AsCeCo4 is described by an ML-estimated polycrystalline shear modulus of 63 GPa.
LaSbO4 is described by an ML-estimated polycrystalline shear modulus of 67 GPa.